Values estimated by a neural network for known or invented materials

Formula  Space group  Theory  Predicted bandgap [eV]
osmium sesquisilicide  #116  ML-HSE06  1.4
barium molybdate(VI)  #88  ML-HSE06  5.7